# Approximate values from a learned model (not simulated directly)

* Ca2Bi2Se5 (calcium bismuth selenide) in P-3m1, Eu-for-Ca substitution (Eu_Ca): ML-r2SCAN+rVV10 with HSE06 band edges (remark: further charges may be stable) (+1/0) charge transition level above the VBM 0.50 eV
* Zr-terminated orthorhombic perovskite-structured CaZrO3(010)/Ni(001) interface: ML-r2SCAN+rVV10 with HSE06 band edges barrier height ΦBn 2.39 eV
* Ti6VIr5 in P-6m2: ML-r2SCAN formation energy per atom -0.84 eV atom⁻¹
* amorphous Be0.7Si0.3O1.65 on Ge: ML-r2SCAN with hybrid band edges (remark: a learned potential made the glass; this method failed a lab check) ΔEc (Be0.7Si0.3O1.65 relative to Ge) 4.21 eV
* a-Sn13Ge46Te26Se15 (at.%): ML-r2SCAN+rVV10 (remark: a learned potential made the glass) formation energy per atom (E_form) -0.02 eV atom⁻¹
* Pr2Al5Pd5 in P6/mmm, (21-30) surface: ML-RPBE DFT-RPBE adsorption energy E_ads of O -2.19 eV
* GeS in R3m: ML-r2SCAN+rVV10, quasi-harmonic to first order mean linear thermal expansion coefficient at 300 K from r2SCAN 12.6 ×10⁻⁶ K⁻¹
* CaCdTe2 (calcium cadmium telluride) in I-42d: ML-DD-r2SCANH with spin-orbit coupling estimated band-gap energy 3.08 eV